Predictions of a model fitted to DFT (not calculations).

With ML-r2SCAN meta-GGA, we obtain for Zn3SeS2 [Cc, #9] (remark: without LO-TO splitting) a highest zone-center phonon of 314 cm⁻¹.